Estimated by a model fitted to DFT

Compound  Theory  Remark  Work of separation [J/m²]
HoMg(110) deposited on VRh3(111)  ML-estimated r2SCAN+rVV10  -  3.7
I4/mcm Ta2Ni(211) on F-43m CdTe(110)  ML-estimated r2SCAN+rVV10  this method failed a lab check: work of separation  2
VP(10-10) deposited on Pd2Ge(10-10)  ML-estimated r2SCAN+rVV10  -  2.5
LaMg(111) deposited on trigonal SiO2(10-10)  ML-estimated r2SCAN+rVV10  this method failed a lab check: work of separation  3.3
BaCl2(100) deposited on TiS3(001)  ML-estimated r2SCAN+rVV10  -  0.2
PrB6(111) deposited on Pt2B(10-10)  ML-estimated r2SCAN+rVV10  -  2.5
TmNiSb(110) deposited on MgF2(110)  ML-estimated r2SCAN+rVV10  -  1.1
Im-3m Mo(100) on P63/mmc SrAgP(10-14)  ML-estimated r2SCAN+rVV10  this method failed a lab check: work of separation  2.5
RuAl2(101) deposited on HfO2(010) (Pbca)  ML-estimated r2SCAN+rVV10  -  2.1
CrSb(10-10) deposited on cubic SrZrO3(100)  ML-estimated r2SCAN+rVV10  this method failed a lab check: work of separation  0.7
Pb(111) on InTaO4(−111) (wolframite structure)  ML-estimated r2SCAN+rVV10  this method failed a lab check: a work of adhesion's change between two substrates  0.6
ZrGe2(010) deposited on Ag2O3(010)  ML-estimated r2SCAN+rVV10  this method failed a lab check: work of separation  8.7
P63/mmc LaSeF(10-14) on F-43m ZnTe(100)  ML-estimated r2SCAN+rVV10  -  0.6
Fd-3m SrPd2(100) on F-43m ZnSe(100)  ML-estimated r2SCAN+rVV10  this method failed a lab check: work of separation  1.9
TaN(10-10) (P-6m2) deposited on OsAl2(001)  ML-estimated r2SCAN+rVV10  this method failed a lab check: work of separation  2.4
Pt2Ge(10-10) deposited on InP(110)  ML-estimated r2SCAN+rVV10  this method failed a lab check: work of separation  1.9
P63/mmc Cr2AlC(0001) on P-62m Pd2Ge(11-21)  ML-estimated r2SCAN+rVV10  -  4
Al3Sc(111) on ZnWO4(010)  ML-estimated r2SCAN+rVV10  this method failed a lab check: a work of adhesion's change between two substrates  1.3
Ti2O3(0001) deposited on Na3Sb(0001)  ML-estimated r2SCAN+rVV10  this method failed a lab check: work of separation  1.1
PdS2(001) deposited on XeF4(10-2)  ML-estimated r2SCAN+rVV10  -  0.2
Th(111) deposited on Ti2AlN(10-10)  ML-estimated r2SCAN+rVV10  -  2.1
Cr3C2(001) deposited on BeTe(100)  ML-estimated r2SCAN+rVV10  this method failed a lab check: work of separation  2.5
SrNbO3(010) deposited on ZrSi(010)  ML-estimated r2SCAN+rVV10  -  1.8
AgLaOS(001) deposited on Cu2S(101)  ML-estimated r2SCAN+rVV10  -  1.3
Cmcm NiB(010) on R-3m KHoS2(10-14)  ML-estimated r2SCAN+rVV10  this method failed a lab check: work of separation  1
P-3m1 Ti2O(10-10) on Fm-3m Cu(100)  ML-estimated r2SCAN+rVV10  -  4
K2Pt(111) deposited on hexagonal MoTe2(0001)  ML-estimated r2SCAN+rVV10  -  0.3
SrO(100) deposited on LiI(100)  ML-estimated r2SCAN+rVV10  -  0.5
PrPt2(110) deposited on CuAlSe2(110)  ML-estimated r2SCAN+rVV10  this method failed a lab check: work of separation  1.6
Rh(111) deposited on SiO2(101) (P4_12_12)  ML-estimated r2SCAN+rVV10  this method failed a lab check: work of separation  2.1
trigonal SiO2(01-11) deposited on Ca3BiN(110)  ML-estimated r2SCAN+rVV10  -  2.1
P-3m1 Nd2O2Se(0001) on I-42d AgGaSe2(110)  ML-estimated r2SCAN+rVV10  -  0.5